Pm-3m Pd3Sn(100) on P-4m2 AlInP2(112) [zincblende (110)] was studied in ML-r²SCAN+rVV10 with HSE06 band edges (remark: this method failed a lab check), where its n-type Schottky barrier height equals 1.1 eV.

P63/mmc Co(0001) on P-3m1 CaI2(0001), fit 2 was studied in ML-r²SCAN+rVV10 with HSE06 band edges (remark: this method failed a lab check), where its n-type Schottky barrier height equals 1.1 eV.

Sn (110)/Rb₂PaF₇ (111̄) was studied in ML-r²SCAN+rVV10 with HSE06 band edges (remark: this method failed a lab check), where its n-type Schottky barrier height equals 0.7 eV.

Within ML-r²SCAN+rVV10 with HSE06 band edges, TaN (101̄0) (P6̄2m)/B₄C (010) (remark: this method failed a lab check) is found to have an n-type Schottky barrier height of 2.3 eV.

P21/m NbSe3(001) on C2/c Ba2ZnO3(001), fit 3 was studied in ML-r²SCAN+rVV10 with HSE06 band edges (remark: this method failed a lab check), where its n-type Schottky barrier height equals 2.3 eV.

Within ML-r²SCAN+rVV10 with HSE06 band edges, Fm-3m PtSn2(110) on Fm-3m PbS(100) (remark: this method failed a lab check) is found to have an n-type Schottky barrier height of 0.0 eV.

Within ML-r²SCAN+rVV10 with HSE06 band edges, CuAl (001)/rhombohedral Ga₂O₃ (011̄2) (remark: this method failed a lab check) is found to have an n-type Schottky barrier height of 0.6 eV.

MgB₂ (101̄1)/YF₃ (010) was studied in ML-r²SCAN+rVV10 with HSE06 band edges (remark: this method failed a lab check), where its n-type Schottky barrier height equals 2.8 eV.

In (101)/rhombohedral Al₂O₃ (011̄2), fit 2 was studied in ML-r²SCAN+rVV10 with HSE06 band edges (remark: this method failed a lab check), where its n-type Schottky barrier height equals 3.6 eV.

Pt₂B (0001)/CuSbS₂ (001) was studied in ML-r²SCAN+rVV10 with HSE06 band edges (remark: this method failed a lab check), where its n-type Schottky barrier height equals 0.7 eV.

TiAlN₂ (001) [rock salt (100)]/PbS (100), fit 2 was studied in ML-r²SCAN+rVV10 with HSE06 band edges (remark: this method failed a lab check), where its n-type Schottky barrier height equals -0.6 eV.

Within ML-r²SCAN+rVV10 with HSE06 band edges, TaIr₃ (100)/Cu₂MgSiS₄ (110) (remark: this method failed a lab check) is found to have an n-type Schottky barrier height of 1.8 eV.